# Learned estimates of DFT results for possibly hypothetical materials

Ge1 O12 Rb2 W3 (P4_332) by ML-DFT (r2SCAN) -> bulk modulus 129 GPa
Fe1 Mn2 Nb1 O6 (R3) by ML-r2SCAN+U -> shear modulus 67 GPa
Nb3 Si4 Ti3 (Cmmm) by ML-DFT (r2SCAN) -> estimated band gap 0.00 eV
LaInO3/PbSnO3 on a (001) Sr0.5Pb0.5Zr0.25Hf0.75O3 substrate by an ML model of a dielectric-dependent hybrid with spin–orbit coupling (remark: this method failed a lab check) -> electron barrier from the first layer into the second -1.42 eV
AlGa2Si3Se6S3 (C2/c) by ML-hybrid DFT (HSE06) -> electronic permittivity 5.81
Pt5 Se8 (C2/m) by ML-r2SCAN, quasi-harmonic to first order -> mean linear thermal expansion at 300 K by r2SCAN 8.9 10⁻⁶/K
Ca2 Ni2 Zn15 (R-3m), Ni–Zn antisite pair, charge: 0 by ML-DFT (r2SCAN) -> energy to exchange two nearby atoms -0.09 eV
β-AlGaO3/β-Al0.5In0.25Ga1.25O3 on a (−201) β-Al0.5Ga1.5O3 substrate by an ML model of a dielectric-dependent hybrid with spin–orbit coupling (remark: this method failed a lab check) -> electron barrier from the first layer into the second -0.61 eV
Cl6 Mn1 Zr2 (P-3m1), (01-11) slab, from the bulk band edges by ML-r2SCAN+U+rVV10 -> ionization potential 4.58 eV
YRuO4 (Pnc2) by ML-r2SCAN+U -> estimated band gap 0.82 eV
F6 Mn2 Zn1 (P4_2/mnm), (110) slab by ML-DFT (r2SCAN) -> ionization potential 6.06 eV
C1 Ge3 Hf5 (P6_3/mcm), (10-10) slab by ML-DFT (r2SCAN) -> work function 4.48 eV
C4H2O3Cl2 (P-1) by ML-r2SCAN+U, with HSE06's ε∞ -> static dielectric constant 4.11
LiAsBr4 (P2/m), (111) surface by ML-r2SCAN+rVV10 -> surface energy 0.18 J/m2
ErAs/AlN(10-10) metal-semiconductor junction by ML-r2SCAN with HSE06 band edges (remark: this method failed a lab check; 4f levels left out) -> electron barrier 2.59 eV
InSb/InGaAs (In content 43.75%) on a (001) InAs substrate by ML-HSE06 with spin–orbit coupling (remark: this method failed a lab check) -> electron barrier from the first layer into the second -0.67 eV
N3 Sb1 Th3 (R-3) by ML-DFT (r2SCAN) -> electron effective mass 0.57 m_e
Zn3(OsO4)2·4H2O (P-1), at a temperature of 300 K by ML-DFT (r2SCAN) -> isotopically pure lattice thermal conductivity 2.81 W/(m K)
H2C7Br2NO (P2_1/c), hydrogen antisite on the carbon site by ML-hybrid DFT (HSE06) (remark: further charges may be stable) -> transition level above valence band (0/-1) 1.39 eV
Zr12Zn3BiRu16 (P4mm), (111) surface by ML-r2SCAN+rVV10 -> surface energy 2.65 J/m2
monolayer GaSe on TaS2 by ML-r2SCAN+rVV10 -> unrelaxed work of separation 0.26 J/m²
Ag3 Si8 Zn21 (R-3c), (10-14) slab by ML-DFT (r2SCAN) -> work function 4.37 eV
Cd(10-10)/Li2S(111) by ML-r2SCAN+rVV10 with HSE06 band edges (remark: this method failed a lab check) -> electron barrier 2.08 eV
Ba4 Ce3 Na6 Pb1 S14 (Cc) by ML-r2SCAN+rVV10 -> electron effective mass 47 m_e